A fitted model's guesses:

| Compound | Space group | System | Functional | Remark | Result |
|---|---|---|---|---|---|
| Ba4SnSiS8 | Pmc21 | - | ML-r2SCAN+rVV10 | - | mh* 2.46 mₑ |
| CuInO2 | P63/mmc | Mg on In's site, in the growth that favours it most | ML-r2SCAN with HSE06 band edges | further charges may be stable | formation energy with the Fermi level at midgap 0.38 eV |
| Ta2Mn2Ga2Si5 | Ibam | - | ML-r²SCAN | - | bulk modulus K 162 GPa |
| CaCl2 (100) (Pnnm) deposited on AgInO2 (01-12) (R-3m) | - | - | ML-r2SCAN+rVV10 with HSE06 band edges | - | valence-band offset (CaCl2 minus AgInO2) -1.33 eV |
| BaCaMgSbP | Cmc2_1 | - | ML-r2SCAN and r2SCAN+rVV10 | - | εs 15.5 |
| amorphous Co76Te13Fe11 | - | - | ML-r²SCAN | a learned potential made the glass | material density 8.48 g/cm^3 |
| Ba2TiPuO6 | Pnma | - | ML-r²SCAN | - | mh* 6.4 mₑ |
| amorphous Ge22As17Se61 | - | - | ML-r2SCAN+rVV10 | a learned potential made the glass | Young's modulus 15.7 GPa |